Machine-learning estimates, not calculations

crystal  method  remark  work of separation [J/m²]
tetragonal barium tungstate (001) on top of cubic argon(100)  estimated r2SCAN+rVV10  -  0.16
orthorhombic lead chloride (001) on top of tetragonal strontium orthotitanate (001)  estimated r2SCAN+rVV10  -  0.57
orthorhombic Ti3B4(001) on top of rock-salt lithium fluoride (100)  estimated r2SCAN+rVV10  this method failed a lab check: work of separation  0.62
fcc gold(111) on top of rhombohedral RbNdS2(10-14)  estimated r2SCAN+rVV10  this method failed a lab check: work of separation  0.75
rock-salt mercury polonide (100) on top of tetragonal copper zinc germanium selenide (001)  estimated r2SCAN+rVV10  this method failed a lab check: work of separation  0.6
L21 Co2FeAl(110) on top of tetragonal Ti5Se4(100)  estimated r2SCAN+rVV10  -  1.81
Cmcm NiB(111) on P42/mnm MgH2(100)  estimated r2SCAN+rVV10  this method failed a lab check: work of separation  1.57
cubic TbHg(100) on top of rhombohedral RbErS2(10-14)  estimated r2SCAN+rVV10  this method failed a lab check: work of separation  1.63
hexagonal ZrNi3(10-10) on top of orthorhombic AuSn4(001)  estimated r2SCAN+rVV10  -  2.85
cubic TmMg(100) on top of orthorhombic Zr3AlN(001)  estimated r2SCAN+rVV10  -  2.5
interface between palladium(111) and calcium stannate (001) (orthorhombic perovskite type)  estimated r2SCAN+rVV10  this method failed a lab check: a work of adhesion's change between two substrates  1.56
rhombohedral SrSn2As2(0001) on top of cubic magnesium sulfide (100)  estimated r2SCAN+rVV10  this method failed a lab check: work of separation  0.37
Pnnm FeP2(101) on I-42m Cu2WS4(001)  estimated r2SCAN+rVV10  -  0.69
orthorhombic strontium hydride (001) on top of hexagonal indium nitride (11-20)  estimated r2SCAN+rVV10  -  1.24
Al3Sc(111) on Sr-ended SrMoO3(001) (cubic perovskite structure)  estimated r2SCAN+rVV10  this method has passed no lab check, and failed one on pairs that react  1.04
I4/mcm Ni2B(211) on P6322 Ni3N(11-21)  estimated r2SCAN+rVV10  -  3.91
cubic YbHg(111) on top of 6H silicon carbide (0001)B  estimated r2SCAN+rVV10  this method failed a lab check: work of separation  2.78
fcc aluminum(100) on top of cubic Ta3Al2C(110)  estimated r2SCAN+rVV10  -  3.3
monoclinic magnesium metavanadate (001) on top of orthorhombic RbO(001)  estimated r2SCAN+rVV10  -  0.3
tetragonal zirconium dihydride (101) on top of monoclinic Ni3Sn4(001)  estimated r2SCAN+rVV10  -  1.91
orthorhombic zirconium pentatelluride (010) on top of hexagonal LiPd(10-10)  estimated r2SCAN+rVV10  -  1.36
tetragonal cadmium silicon arsenide (101) on top of stannite Cu2CdGeTe4(001)  estimated r2SCAN+rVV10  -  0.57
cubic ZrRu(100) on top of cubic silicon(110)  estimated r2SCAN+rVV10  this method failed a lab check: work of separation  5.03
tetragonal diiron boride (211) on top of cubic scandium nitride (100)  estimated r2SCAN+rVV10  this method failed a lab check: work of separation  2.13
Ni(001) on SnO2-ended BaSnO3(001) (cubic perovskite structure)  estimated r2SCAN+rVV10  this method failed a lab check: a work of adhesion's change between two substrates  2.27
orthorhombic Zr3AlN(001) on top of orthorhombic silicon disulfide (110)  estimated r2SCAN+rVV10  this method failed a lab check: work of separation  1.81
α-B6O(01-12) on top of orthorhombic Bi2TeO6(010)  estimated r2SCAN+rVV10  -  3.42
half-Heusler lithium zinc nitride (110) on top of cubic gallium antimonide (110)  estimated r2SCAN+rVV10  -  0.95
interface between yttrium(0001) and Si-terminated lanthanum oxyorthosilicate (010) (X1 oxyorthosilicate type)  estimated r2SCAN+rVV10  this method failed a lab check: a work of adhesion's change between two substrates  1.36
tetragonal pentatantalum trisilicide (101) on top of tetragonal tin(100)  estimated r2SCAN+rVV10  -  2.61
cubic beryllium selenide (110) on top of rhombohedral lanthanum aluminate (10-14)  estimated r2SCAN+rVV10  -  2
orthorhombic Y3Ge4(001) on top of tetragonal tantalum phosphide (103)  estimated r2SCAN+rVV10  -  1.9